Ba7Nb2Ru4O19 (P4mm, tetragonal) by ML-r²SCAN → predicted band gap 0.00 eV
amorphous 56.1SnO2·27.3In2O3·16.5Ga2O3 by ML-r²SCAN (remark: a learned potential made the glass) → dielectric constant κ (static) 14.7
Nd3Ni3Sb4 (C2/m, monoclinic) by ML-r²SCAN (remark: 4f levels left out) → predicted band gap 0.00 eV
Mo (110)/MoTe2 monolayer contact by ML-r2SCAN+rVV10 with HSE06 band edges (remark: this method failed a lab check) → electron injection barrier 0.65 eV
SrScBrO6 (P312, trigonal), (2-1-12) facet by ML-r2SCAN+U → surface energy γ 0.78 J/m2
amorphous Si54Mg37Ti9 oxide by ML-r²SCAN (remark: a learned potential made the glass) → ΔEf -2.94 eV per atom
Na3Sr3AlSb4 (P63mc) by ML-r2SCAN+rVV10 → enthalpy of formation -0.91 eV per atom
a-Dy0.6Pr0.4O1.5 deposited on GaN by ML-r2SCAN with hybrid band edges (remark: a learned potential made the glass; this method failed a lab check; 4f levels left out) → conduction band offset (Dy0.6Pr0.4O1.5 relative to GaN) 1.37 eV
amorphous 70.7ZnO·19.8In2O3·9.6SiO2 by ML-r2SCAN+rVV10 (remark: a learned potential made the glass) → mass per unit volume 5.82 g/cm3
VOF3 (P21/c), (001) surface, from the bulk band edges by ML-HSE → ionization potential 11.37 eV
InAlSb2 (I-42d), Ru on Al's site by ML-r2SCAN+rVV10 with HSE06 band edges (remark: further charges may be stable) → acceptor ionization energy (0/-) 0.72 eV
La3S4 on diamond (110) by ML-r2SCAN with HSE06 band edges (remark: this method failed a lab check) → electron injection barrier 3.81 eV
Hf2Zn3In (P321, trigonal), (02-21) facet by ML-r²SCAN → electron work function 4.14 eV
In0.8125Ga0.1875As0.875Sb0.125/In0.4375Al0.3125Ga0.25As0.0625Sb0.9375 on GaSb(001) by ML-HSE06+SOC (remark: this method failed a lab check) → conduction band offset (In0.4375Al0.3125Ga0.25As0.0625Sb0.9375 relative to In0.8125Ga0.1875As0.875Sb0.125) 1.02 eV
amorphous Zr0.6Lu0.4O1.8 on GaN by ML-r2SCAN with hybrid band edges (remark: a learned potential made the glass; this method failed a lab check) → conduction band offset (Zr0.6Lu0.4O1.8 relative to GaN) 1.48 eV
Ti6N (P-31c) by ML-r²SCAN (remark: without LO-TO splitting) → highest-frequency Γ mode without LO–TO splitting 596 cm-1
Pb2MgSe3 (Pnma, orthorhombic), selenium vacancy, in the growth limit that most favours this defect by ML-r2SCAN+rVV10 with HSE06 band edges (remark: further charges may be stable) → E_form (EF at midgap) 1.09 eV
Cu3GaC (Cmcm, orthorhombic) by ML-r²SCAN → intrinsic resistivity at 300 K 15.5 μΩ-cm
Co2Si on Si (111), with Ca segregation by ML-r²SCAN → interfacial energy 0.17 J/m2
amorphous Si76Hf24 oxynitride with 35% N by ML-r²SCAN (remark: a learned potential made the glass) → dielectric constant κ (static) 8.3
KZnCrF6 (P3, trigonal) by ML-HSE → predicted band gap 5.78 eV
interface between Ir (111) and BaO (110) by ML-r2SCAN+rVV10 with HSE06 band edges → electron injection barrier 1.34 eV
a-Hf0.8Tm0.2O1.9 deposited on WS2 monolayer by ML-r2SCAN with hybrid band edges (remark: a learned potential made the glass; this method failed a lab check; 4f levels left out) → conduction band offset (Hf0.8Tm0.2O1.9 relative to WS2) 2.14 eV
TaPd3 on SiGe (001) by ML-r²SCAN → interfacial energy 0.16 J/m2
La4Ag2Au5 (P2/m, monoclinic), (001) facet by ML-r²SCAN → OH adsorption energy (r2SCAN) -1.91 eV
Sc7Ni8Sn15 (R-3m, rhombohedral) by ML-r²SCAN → predicted band gap 0.00 eV
amorphous Sb5Te14Se81 by ML-r2SCAN+rVV10 (remark: a learned potential made the glass) → energy of formation 0.08 eV per atom
TbIn2Ge2 (P-3m1, trigonal) by ML-r²SCAN → G 22.1 GPa
titanium(III) metaphosphate (C2/m, monoclinic) by ML-r2SCAN+U, with HSE06's ε∞ → static dielectric constant κ 5.75
Cs2U3O8(SeO3)2 (P-1, triclinic) by ML-HSE → predicted band gap 4.02 eV
ThSe2 (101) deposited on Rb2P3 (111) by ML-r2SCAN+rVV10 with HSE06 band edges → valence band offset (ThSe2 relative to Rb2P3) -1.06 eV
Li2Zn3Ni2GaO8 (P1), neutral O vacancy, O-rich by ML-r2SCAN+U → defect formation enthalpy ΔHf 2.70 eV